# Properties predicted by machine learning (not simulated directly)

Within ML-r2SCAN+rVV10, a-Zr28Y4.6Al2.5O61.7N3.2 (remark: a learned potential made the glass) is found to have a ρ of 5.35 g/cm³.
bilayer PdBiS was studied in ML-r2SCAN+rVV10 (remark: this method failed a lab check), where its work of separation W_sep equals 0.512 J/m².